Estimates, from a fitted model

ML-estimated lattice thermal conductivity [W/m·K]:
Er2ZnS4 4.1
Au3SbO3 1.5
Yb0.94Fe4Sb12.05As0.02 (Im-3) 1.2
CoCuS2 13
LuBrN 5.3
In2MgP2 2.7
Te2AuGa 1.4
CeNiSb 3.3
Na3SiO3 2.6
Lu0.98Ho0.02CoC2 15
Yb(IrSb3)4 (Im-3) 2.2
In3Mg2Ca10Sb2P9 1.7
AgPO2 1.5
As6In2Sr5 1.2
ZrNi0.93Ir0.07Sb (F-43m) 3.5
SmONb 10
AgBa2SbSe4 (Fmm2) 0.56
SnMg2Ho 4.3
Sr0.0192Eu0.9408Fe4Sb11.94 1.6
CoLaAs 3.9
Rb4SiSb6 0.44
SnPt4P10 18
Er3.85RhMg1.15 1.7
Ce2Mn3Si2Ge2 5.8
CsSrSb 0.77
DySr3N3 (P21/c) 3.0
ordered Al0.4In0.6Sb0.6As0.4 6.3
Al4AsP3 35
Au2Si3 3.6
Ca0.86Ge0.14Se (Pnma) 2.3
Ce0.9La0.1Ru2Si2 7.8
Ni3CuZr5 3.9